Estimates, from a fitted model

ML-estimated hardness H of CaMg(SO₃)₂ at 300 K: 5.1 GPa
ML-estimated hardness H of MoCoC₂ at 300 K: 19 GPa
ML-estimated hardness H of ErAlS₃ at 300 K: 3.4 GPa
ML-estimated hardness H of P42/mmc YCoC at 300 K: 7.7 GPa